Throughout this document, values are a machine-learned model's estimates of what the named functional would produce, not calculations or measurements. Some random noise has been added.

For the interfacial dopant segregation energy for a single Mn interstitial at the interface that Si(001) forms with Pt2Ge (remark: an idealized interface), the ML-predicted r2SCAN value is -1.42 eV.
What does ML-predicted r2SCAN give for the segregation energy (final minus initial energy as the dopant leaves the semiconductor interior for the best interface site) of In on the Ge sublattice at the interface that Ge(001) forms with Os (hcp) (remark: an idealized interface)? -0.8 eV.
The entry for the Hf3Ge2/Si(001) heterointerface hosting an extra Co atom between lattice sites (remark: an idealized interface) records the ML-predicted r2SCAN dopant segregation energy as -2.34 eV.
In this work, the segregation energy (negative when the best interface site is more stable than a site inside the semiconductor) for Ge at a site normally held by Si at the buried interface of Ag-covered Si(110) (remark: an idealized interface) at the ML-predicted r2SCAN level is about -0.09 eV.
For the Se-on-Si substitution at the interface that Si(110) forms with YRh5 (remark: an idealized interface), we find the ML-predicted r2SCAN solute segregation energy (energy with the dopant at its preferred interface site less that with it in the semiconductor) to be about -2.9 eV.
Note on an interface between Ni and Si(001) containing interstitial C (remark: an idealized interface): bulk-to-interface transfer energy (dopant energy at the best interface site minus that in the semiconductor) with ML-predicted r2SCAN is about -2.7 eV.
Question: For a single Pt interstitial sitting between the Nb3Ga film and the Si(111) surface (remark: an idealized interface), what is the solute segregation energy (energy with the dopant at its preferred interface site less that with it in the semiconductor) in ML-predicted r2SCAN? Answer: about -2.55 eV.
The entry for Mg on the Si sublattice at the interface of Si(001) with an overlayer of TiSb (remark: an idealized interface) records the ML-predicted r2SCAN segregation energy per dopant atom as about -2.5 eV.
In this work, the dopant segregation energy (best interface site relative to the semiconductor interior, negative if the interface is preferred) for a single Li interstitial in the interfacial region of PdGe/Si(001) (remark: an idealized interface) at the ML-predicted r2SCAN level is -0.59 eV.
The ML-predicted r2SCAN result for the bulk-to-interface segregation energy of an interstitial Au atom in the interfacial region of Rh2Ge (Co2Si type)/SiGe(001) (remark: an idealized interface) is -2.1 eV.
ML-predicted r2SCAN | a single C interstitial at the Si(111) face beneath a layer of CoSi (remark: an idealized interface) | interface segregation energy (lowest-energy interface site minus semiconductor bulk site) | -2.01 eV
This section concerns an interstitial Zn atom at the Si(111) face beneath a layer of Sc5Si3 (Mn5Si3 type) (remark: an idealized interface), whose bulk-to-interface segregation energy in ML-predicted r2SCAN is about -1.8 eV.
Within ML-predicted r2SCAN, the bulk-to-interface segregation energy for PtGe2 on Si(110) with As substituting for Si at the interface (remark: an idealized interface) comes to about -1.24 eV.
For an interface between Nb3Pt and Si(110) containing a single Pd interstitial (remark: an idealized interface), we find the ML-predicted r2SCAN dopant segregation energy to be -2.12 eV.
